compound	space group	case	theory	remark	result
amorphous SiO2/HfO2 with an oxide layer of 75% Ag and 25% Li	-	-	ML-r²SCAN	a learned potential made the glass; this method failed a lab check; the HfO2 is largely crystalline	threshold shift -0.98 V
Sc2GaGe2	P4/mbm	-	ML-r²SCAN	-	plasma frequency 3.7 eV
Y₃AsS₃	Pm3̄m, no. 221	-	ML-r²SCAN	-	estimated band gap 0.4 eV
ordered Ge₀.₂₅Si₀.₇₅C	I4̄2m, no. 121	for T = 300 K	ML-r²SCAN	-	isotopically pure lattice thermal conductivity 222 W/(m K)
1L-MoS₂/1T-TaS₂	-	-	ML-r²SCAN+rVV10	-	unrelaxed work of separation 0.3 J/m²
F4̄3m CdS (100) on top of Fd3̄m Ge (110)	-	-	ML-r²SCAN+rVV10	this method failed a lab check	work of separation 1.3 J/m²
indium gallium nickel arsenide In₂GaNi₉As₃	Pm, no. 6	-	ML-r²SCAN	-	shear modulus 52 GPa
Si₀.₈₅Zr₀.₁₅O₀.₄₂₈N₁.₀₄₈ glass	-	-	ML-r²SCAN+rVV10	a learned potential made the glass	Young's modulus 187 GPa
β-(AlₓGa₁₋ₓ)₂O₃ (x = 0.75)/β-(AlₓGa₁₋ₓ)₂O₃ (x = 0.375) heterojunction on β-AlIn₀.₂₅Ga₀.₇₅O₃(2̄01)	-	-	an ML model of a dielectric-dependent hybrid + SOC	this method failed a lab check	electron barrier from the first layer into the second -0.6 eV
CaMg₂RhPb intermetallic	P2/m, no. 10	-	ML-r²SCAN	-	estimated band gap 0.0 eV
Si₀.₅₄B₀.₄₁Ta₀.₀₅O₀.₇₂₈N₀.₇₂₈ glass	-	-	ML-r²SCAN+rVV10	a learned potential made the glass	Young's modulus 118 GPa
Ba2YInGe2Se11	P4/n	-	ML-r²SCAN+rVV10	-	estimated band gap 1.4 eV
Cu host with Au solute at T = 400 K	-	-	ML-r²SCAN	-	free energy of segregation to grain boundaries -0.3 eV
bilayer SeS2	-	-	ML-r²SCAN+rVV10	this method failed a lab check	work of separation 0.26 J/m²
K₃Ni₂SbO₆	C2/m, no. 12	(110) slab	ML-RPBE	-	adsorption energy of Cl by RPBE -0.7 eV
interface between amorphous Ga₂Zn₂O₅ and 1L-MoTe₂	-	-	ML-r²SCAN with hybrid band edges	a learned potential made the glass; this method failed a lab check	electron barrier -0.1 eV